Machine-learning estimates for materials that may not exist (not calculations).

compound & symmetry & case & method & defect's deepest level, from the nearer band edge [eV] \\
\hline
HgZn2O3 & R-3m & Na on Hg's site & ML-r2SCAN, against HSE06's band edges & 0.38 \\